- iron manganese chromium oxide FeMnCr2O6 (space group R3): ML-r²SCAN+U bulk over shear modulus 2.15
- In4Cu2Ni2GeO12 (space group C2): ML-r²SCAN+U bulk over shear modulus 2.63
- La5NiSn2 intermetallic (space group Pbam): ML-DFT (r2SCAN) bulk over shear modulus 2.08
- CaInZn6 intermetallic (space group Pmm2): ML-DFT (r2SCAN) bulk over shear modulus 2.83
- europium silver antimonide EuAg4Sb2 (space group R-3m): ML-DFT (r2SCAN) bulk over shear modulus 4.31
- Be3 Hf3 Mn1 S9 Se3 Zr1 (space group P21/m): ML-r²SCAN+rVV10 bulk over shear modulus 1.73
- Ca2 Ga2 Se3 (space group P-4m2): ML-DFT (r2SCAN) bulk over shear modulus 1.85
- As1 Ca2 O6 Ru1 (space group P21/c): ML-DFT (r2SCAN) bulk over shear modulus 2.18
- potassium barium copper oxide K7Ba5Cu7O12 (space group P-1): ML-r²SCAN+U bulk over shear modulus 2.62
- indium tin telluride In2SnTe (space group I-42d): ML-r²SCAN+rVV10 bulk over shear modulus 2.30
- europium zirconium selenide EuZrSe3 (space group Pnma): ML-DFT (r2SCAN) bulk over shear modulus 1.81
- sodium copper fluoride NaCuF2 (space group R-3m): ML-r²SCAN+U bulk over shear modulus 3.08
- Mg2AlVO6 (space group R-3): ML-DFT (r2SCAN) bulk over shear modulus 1.85
- Ca3Ir3Zn intermetallic (space group Cmcm): ML-DFT (r2SCAN) bulk over shear modulus 2.44
- calcium cobalt oxide CaCoO3 (space group P-1): ML-r²SCAN+U bulk over shear modulus 2.26
- Al2 Se4 Te1 (space group I4/m): ML-DFT (r2SCAN) bulk over shear modulus 1.125
- MgNb6O15 (space group Cm): ML-r²SCAN+U bulk over shear modulus 2.69
- cesium cadmium trichloride (space group Pnma): ML-r²SCAN+rVV10 bulk over shear modulus 2.09
- ZrPtAu intermetallic (space group Cmcm): ML-DFT (r2SCAN) bulk over shear modulus 2.75
- Cu4AlRu3 intermetallic (space group P4/mmm): ML-DFT (r2SCAN) bulk over shear modulus 2.74
- Co2 Fe1 Ge16 Ni7 Sc14 (space group C2/m): ML-DFT (r2SCAN) bulk over shear modulus 1.67
- nickel chloride NiCl (space group Cm): ML-DFT (r2SCAN) bulk over shear modulus 1.86
- lanthanum copper germanide La8Cu2Ge (space group Pm-3n): ML-DFT (r2SCAN) bulk over shear modulus 2.64
- hafnium sulfide Hf2S5 (space group F-43m): ML-r²SCAN+rVV10 bulk over shear modulus 2.30